Estimates for ideal, clean interfaces

When Cu3Au(111) deposited on RuO2(100) is calculated with ML-predicted r²SCAN+rVV10, the work of separation W_sep is 1.65 J/m^2.